Neural-network predictions for materials that may not exist

Crystal & Theory & Remark & Estimated Tauc gap energy ET [eV] \\
\hline
germanium-tellurium-sulfur glass (17 at.% Ge, 75 at.% Te and 8 at.% S) & ML-r2SCAN with HSE06's shift & a learned potential made the glass; this method failed a lab check & 0.65 \\
germanium-arsenic-antimony glass (53 at.% Ge, 18 at.% As and 29 at.% Sb) & ML-r2SCAN with HSE06's shift & a learned potential made the glass; this method failed a lab check & 0.28 \\
non-crystalline Lu0.5Hf0.4Si0.1O1.045N0.47 & ML-r2SCAN with HSE06's shift & a learned potential made the glass; this method failed a lab check & 3.78 \\
Te-Al-Ti-O glass (cation ratio Te:Al:Ti = 45:43:12) & ML-r2SCAN with HSE06's shift & a learned potential made the glass; this method failed a lab check & 3.86 \\
germanium-antimony-selenium glass (10 at.% Ge, 26 at.% Sb and 64 at.% Se) & ML-r2SCAN with HSE06's shift & a learned potential made the glass; this method failed a lab check & 1.56 \\
Si-Na-Nb-O glass (cation ratio Si:Na:Nb = 61:32:7) & ML-r2SCAN with HSE06's shift & a learned potential made the glass; this method failed a lab check & 4.87 \\
amorphous Si55Se33Te12 & ML-r2SCAN with HSE06's shift & a learned potential made the glass; this method failed a lab check & 1.58 \\
Hf-Ta-W-O glass (cation ratio Hf:Ta:W = 50:28:22) & ML-r2SCAN with HSE06's shift & a learned potential made the glass; this method failed a lab check & 4.25 \\
antimony-tellurium-selenium glass (57 at.% Sb, 27 at.% Te and 16 at.% Se) & ML-r2SCAN with HSE06's shift & a learned potential made the glass; this method failed a lab check & 0.45 \\
Ga-Bi-Si-O glass (cation ratio Ga:Bi:Si = 55:33:12) & ML-r2SCAN with HSE06's shift & a learned potential made the glass; this method failed a lab check & 3.85 \\
La-doped P2O5 glass (12 cation % La) & ML-r2SCAN with HSE06's shift & a learned potential made the glass; this method failed a lab check & 6.95 \\
(La0.68Al0.28Bi0.04)2O3 glass & ML-r2SCAN with HSE06's shift & a learned potential made the glass; this method failed a lab check & 4.56 \\
arsenic-tellurium-selenium glass (18 at.% As, 60 at.% Te and 22 at.% Se) & ML-r2SCAN with HSE06's shift & a learned potential made the glass; this method failed a lab check & 0.69 \\
germanium-silicon-tellurium glass (54 at.% Ge, 14 at.% Si and 32 at.% Te) & ML-r2SCAN with HSE06's shift & a learned potential made the glass; this method failed a lab check & 0.50 \\
Al-Ba-La-Si-O glass (cation ratio Al:Ba:La:Si = 36:34:20:10) & ML-r2SCAN with HSE06's shift & a learned potential made the glass; this method failed a lab check & 5.34 \\
(Al0.93Sc0.07)2O3 glass & ML-r2SCAN with HSE06's shift & a learned potential made the glass; this method failed a lab check & 5.85 \\